These calculated values have been blurred a little, so none is exact.

Note that the approximate r2SCAN meta-GGA upper bound on the migration barrier (in all three dimensions) for diffusion of interstitial S in zircon-type HfSiO4 (charge state +2) is 1.54 eV.
Approximate r2SCAN meta-GGA predicts the upper bound on the migration barrier (in all three dimensions) for diffusion of interstitial Mn in ordered ferroelectric HfZrO4 (charge state 0, unpaired electrons: 1) (remark: If the spin changes on the way, to 3 unpaired electrons, the barrier in r2SCAN could be as low as 1.76 eV; If the spin changes on the way, to 3 unpaired electrons, the barrier in HSE06 could be as low as 1.50 eV) to be about 3.5 eV.
Within approximate r2SCAN meta-GGA, the upper bound on the migration barrier (in all three dimensions) for diffusion of the O_S-V_S complex in bulk 2H-MoS2 (charge state 0) (remark: At the highest saddle the closed shell isn't the lowest electronic state; If the spin changes on the way, to 2 unpaired electrons, the barrier in r2SCAN could be as low as 2.74 eV; If the spin changes on the way, to 2 unpaired electrons, the barrier in HSE06 could be as low as 2.54 eV) comes to about 5.55 eV.
We consider diffusion of interstitial Co in wurtzite ZnO (charge state +2, unpaired electrons: 3), for which the approximate r2SCAN meta-GGA upper bound on the migration barrier (in all three dimensions) is about 0.80 eV.
Approximate r2SCAN meta-GGA | diffusion of interstitial C in β-Ga2O3 (charge state +4) | upper bound on the migration barrier (within the (0 0 1) plane) | 2.24 eV
Question: For Cu migration by the interstitial mechanism in HfZrO4 (Pc, ordered ferroelectric, charge +1), what is the upper bound on the migration barrier (in all three dimensions) in approximate r2SCAN meta-GGA? Answer: 2.42 eV.
The value we adopt for the approximate r2SCAN meta-GGA upper bound on the migration barrier (within the (1 0 0) plane) of In migration by the vacancy mechanism in HfO2 (P21/c, monoclinic, on Hf's site, paired with a vacancy of Hf, charge -5) (remark: The guest and the vacancy have formal charges of one sign, so they may repel, and be kept together only by the definition) is about 3.0 eV.
Evaluating the upper bound on the migration barrier (in all three dimensions) for diffusion of interstitial N in monoclinic ZrO2 (charge state -3) (remark: The r2SCAN search in 96 sites also met a path whose top is at only about 1.2 eV) with approximate r2SCAN meta-GGA gives about 2.63 eV.
The predicted upper bound on the migration barrier (in all three dimensions) for diffusion of interstitial Sn in orthorhombic YF3 (charge state +4), using approximate r2SCAN meta-GGA, is about 2.08 eV.
According to approximate r2SCAN meta-GGA, the upper bound on the migration barrier (within the (1 0 0) plane) for diffusion of interstitial Fe in orthorhombic Si2N2O (charge state 0, unpaired electrons: 2) equals 2.11 eV.
In this work, the upper bound on the migration barrier (in all three dimensions) for diffusion of interstitial Ni in rutile GeO2 (charge state +2, unpaired electrons: 2) (remark: By the program's test, r2SCAN's top is a crossing of two electronic states, and not a smooth saddle) at the approximate r2SCAN meta-GGA level is about 2.79 eV.
The short answer is that the approximate r2SCAN meta-GGA upper bound on the migration barrier (in all three dimensions) for diffusion of interstitial Mn in orthorhombic Si2N2O (charge state 0, unpaired electrons: 3) (remark: In HSE06 the form with 5 unpaired electrons is 0.12 eV lower, and its own barrier is 0.47 eV) is about 2.8 eV.
When diffusion of interstitial H in monoclinic HfO2 (charge state -1) (remark: The r2SCAN search in the smaller supercell gave a path whose top lies 0.5 eV above this path's highest saddle in that same cell) is treated with approximate r2SCAN meta-GGA, the upper bound on the migration barrier (in all three dimensions) is about 2.3 eV.
The predicted upper bound on the migration barrier (in all three dimensions) for diffusion of the C_O-V_O complex in polar orthorhombic HfO2 (charge state 0), using approximate r2SCAN meta-GGA, is 2.28 eV.
In the case of diffusion of the S_O-V_O complex in β-Ga2O3 (charge state 0), the upper bound on the migration barrier (in all three dimensions) from approximate r2SCAN meta-GGA is 4.41 eV.
